Estimated by a model fitted to DFT

rhombohedral strontium cyanamide (01-12) on half-Heusler YNiSb(110) by ML-r2SCAN+rVV10 => interface separation energy 1.06 J/m2
hexagonal dysprosium(0001) on cubic TbHg(100) by ML-r2SCAN+rVV10 => interface separation energy 2.19 J/m2
hexagonal Pt2Si3(0001) on orthorhombic La3TaO7(110) by ML-r2SCAN+rVV10 (remark: this method failed a lab check: work of separation) => interface separation energy 1.89 J/m2
hexagonal tantalum diboride (0001) on tetragonal ditungsten boride (101) by ML-r2SCAN+rVV10 => interface separation energy 5.99 J/m2
Pbcn W2C(101) on R-3m RbLuS2(0001) by ML-r2SCAN+rVV10 (remark: this method failed a lab check: work of separation) => interface separation energy 0.42 J/m2
CsCl-type NdCd(110) on rhombohedral diyttrium carbide (0001) by ML-r2SCAN+rVV10 => interface separation energy 1.91 J/m2
Ni(001) on AlPO4(10−12) (berlinite structure) by ML-r2SCAN+rVV10 (remark: this method failed a lab check: a work of adhesion's change between two substrates) => work of interfacial separation per unit area 1.11 J/m2
Fe(110) on LaInO3(100) (orthorhombic perovskite structure) by ML-r2SCAN+rVV10 (remark: this method failed a lab check: a work of adhesion's change between two substrates) => work of interfacial separation per unit area 2.08 J/m2
cubic LaRu2(111) on β-Mg2V2O7(001) by ML-r2SCAN+rVV10 (remark: this method failed a lab check: work of separation) => interface separation energy 1.64 J/m2
F-43m AlP(110) on P-3m1 Mg3Nb6O11(11-20) by ML-r2SCAN+rVV10 => interface separation energy 1.38 J/m2
hexagonal tungsten carbide (10-10) on 1:2 ordered perovskite barium magnesium niobate (01-11) by ML-r2SCAN+rVV10 (remark: this method failed a lab check: work of separation) => interface separation energy 1.4 J/m2
P63/mmc Os(10-11) on P21 Te2O5(001) by ML-r2SCAN+rVV10 (remark: this method failed a lab check: work of separation) => interface separation energy 1.65 J/m2
Pm-3m VTc(100) on Pbcm CaNb2O4(010) by ML-r2SCAN+rVV10 (remark: this method failed a lab check: work of separation) => interface separation energy 1.19 J/m2
P6/mmm ThNi2(0001) on F-43m BN(110) by ML-r2SCAN+rVV10 (remark: this method failed a lab check: work of separation) => interface separation energy 1.93 J/m2
hexagonal chromium aluminum carbide (10-10) on tetragonal praseodymium oxybromide (001) by ML-r2SCAN+rVV10 (remark: this method failed a lab check: work of separation) => interface separation energy 0.27 J/m2
trigonal titanium ditelluride (0001) on cubic aluminum phosphide (111)B by ML-r2SCAN+rVV10 (remark: this method failed a lab check: work of separation) => interface separation energy 0.24 J/m2